These calculated values have been blurred a little, so none is exact.

Estimated interstitial energy in the Si0.75Ge0.25 interior with respect to the main interface site for the Si0.75Ge0.25/Si(001) interface containing Br interstitials (1.69·10¹⁴ at./cm²) (remark: the alloy is an ordered stand-in) (approximate hybrid DFT (HSE06)): -0.05 eV.
[approximate hybrid DFT (HSE06)] The association energy (neutral defects, energy released on pairing) for C on N's site next to O on N's site in β-Si3N4 (P63/m) (remark: the host may rearrange around O_N(0)) is about 2.41 eV.
The approximate DFT (r2SCAN) number for the migration energy in the (0 0 1) plane of Mn migration by the interstitial mechanism in Al2O3 (R-3c, corundum, charge +1) (remark: At the highest saddle the closed shell isn't the lowest electronic state; If the spin changes on the way, to 4 unpaired electrons, the barrier in r2SCAN could be as low as 2.69 eV; If the spin changes on the way, to 4 unpaired electrons, the barrier in HSE06 could be as low as 2.47 eV; If the spin changes on the way, to 2 unpaired electrons, the barrier in r2SCAN in the smaller cell could be as low as 3.43 eV) is about 4.28 eV.
Here the band offset VBM(MoSe2) − VBM(PtSeTe) for the PtSeTe/MoSe2 vdW heterojunction (remark: this method failed a lab check: barrier for holes) is given by approximate r²SCAN+rVV10 with HSE06 band edges as -0.66 eV.
If approximate hybrid DFT (HSE06) is used for S on C's site next to S on C's site in 4H-SiC (P63mc), the resulting (+1/0) thermodynamic transition level above the valence band edge is about 3.14 eV.
The table lists the approximate r²SCAN+rVV10 with HSE06 band edges band offset VBM(HgI2) − VBM(MgAl2Se4) for the MgAl2Se4/HgI2 vdW heterojunction (remark: this method failed a lab check: barrier for holes) as -0.81 eV.
If approximate hybrid DFT (HSE06) is used for a Mg–vacancy defect pair (Mg_Si–Vac_Si) in 4H-silicon carbide (P63mc) (remark: Mg_Si–v_Si(-2) can rearrange into a lower defect; Mg_Si–v_Si(-3) can rearrange into a lower defect; Mg_Si–v_Si can rearrange into a lower defect), the resulting (-2/-3) thermodynamic transition level below the conduction band edge is 0.51 eV.
The approximate hybrid DFT (HSE06) data give the association energy (neutral defects, energy released on pairing) for Ga on As's site next to Ga on As's site in zinc-blende GaAs (F-43m) as 0.68 eV.
For the band offset CBM(Si0.3125Ge0.6875) − CBM(Si0.84375Ge0.15625) of Si0.84375Ge0.15625/Si0.3125Ge0.6875 on Si0.25Ge0.75(110), approximate HSE06 + SOC yields about 0.4 eV.
With exchange and correlation described by approximate hybrid DFT (HSE06), the association energy (neutral defects, energy released on pairing) for a Sn–H defect pair (Sn_In–H_i) in bixbyite indium oxide is about -0.52 eV.
Approximate DFT (r2SCAN) puts the energy to transfer the dopant from the GaN interior to the interface for B_Ga or B_In at the In0.25Ga0.75N/GaN(0001) interface (2.85·10¹⁴ at./cm²) at about -0.62 eV.
Method: approximate HSE06 + SOC; property: band offset CBM(In0.5Al0.5As0.625Sb0.375) − CBM(In0.75Ga0.25As); structure: In0.75Ga0.25As/In0.5Al0.5As0.625Sb0.375 on GaSb(110); value: 0.9 eV.
The approximate PBE0 functional places the association energy (Si_Hf⁻¹ + Y_Hf⁻¹ → (Si_Hf–Y_Hf)⁻², energy released on pairing) for a Si–Y defect pair (Si_Hf–Y_Hf) in m-hafnium oxide (remark: some electrons of Si_Hf–Y_Hf(-2) may be the host's own) at about -0.1 eV.
Approximate r²SCAN (VASP, relaxed) change in electron Schottky barrier height for As substituting for Si in plane 4 (site 1, 4 Si neighbors) at the a-Ti0.50Si0.50/Si interface, sample 11: about -0.39 eV.
At the approximate DFT (r2SCAN) level, the energy to transfer the dopant from the InP interior to the interface for Be in place of Al or In at the interface of In0.5Al0.5As on InP(001) (1.43×10¹⁴ per cm²) is -0.1 eV.
